Values estimated by a neural network for known or invented materials (not simulated directly).

## TaIr/β-Ga2O3(-201)
ML-r2SCAN with HSE06 band edges results
remark: this method failed a lab check
electron barrier: -0.04 eV

## ZrBi/Ge(111)
ML-r2SCAN with HSE06 band edges results
remark: this method failed a lab check
electron barrier: 0.44 eV

## YPd3/InP(110)
ML-r2SCAN with HSE06 band edges results
remark: this method failed a lab check
electron barrier: 0.33 eV

## PtSi/GaN(000-1)
ML-r2SCAN with HSE06 band edges results
remark: this method failed a lab check
electron barrier: 0.70 eV

## HfZn2/Si(001), with Sn segregated at the interface
ML-r2SCAN with HSE06 band edges results
remark: this method failed a lab check
electron barrier: 0.30 eV

## Zn/AlGaN2(0001)
ML-r2SCAN with HSE06 band edges results
remark: this method failed a lab check
electron barrier: 1.70 eV

## LaPt2/CdS(10-10)
ML-r2SCAN with HSE06 band edges results
remark: this method failed a lab check
electron barrier: -0.10 eV

## Li on AlN(000-1)
ML-r2SCAN with HSE06 band edges results
remark: this method failed a lab check
electron barrier: 2.39 eV